At the ML-r2SCAN+rVV10 with HSE06 band edges level, the Zn_Na defect in ordered NaMg0.8Zn1.2InTe4 in C2/m (remark: further charges may be stable) shows a transition level above valence band (+1/0) of 1.32 eV. At the ML-r2SCAN+rVV10 with HSE06 band edges level, the W_Nb defect in Au3NbTe4 in P-43m (remark: further charges may be stable) shows a transition level above valence band (+1/0) of 0.93 eV. At the ML-hybrid DFT (HSE06) level, the Mo_V defect in KNa2O9PV2 in Cm (remark: further charges may be stable) shows a transition level above valence band (+1/0) of 3.33 eV. At the ML-hybrid DFT (HSE06) level, the V_O defect in O4Sr2Zr in I4/mmm (remark: further charges may be stable) shows a transition level above valence band (+1/0) of 4.25 eV. According to ML-hybrid DFT (HSE06), the H_i defect in MgSe3Zn2 in Cc (remark: further charges may be stable) has a transition level above valence band (+1/0) of 1.69 eV. According to ML-r2SCAN+rVV10 with HSE06 band edges, the Y_Ba defect in ordered BaSe0.5S0.5 in R-3m (remark: further charges may be stable) has a transition level above valence band (+1/0) of 2.87 eV. At the ML-r2SCAN with HSE06 band edges level, the Sb_Gd defect in GdO4Sb in C2/c (remark: further charges may be stable) shows a transition level above valence band (+1/0) of 1.52 eV. According to ML-hybrid DFT (HSE06), Si on Ga's site in Cu2GaAlO4 in P-3m1 (remark: further charges may be stable) has a transition level above valence band (+1/0) of 2.81 eV.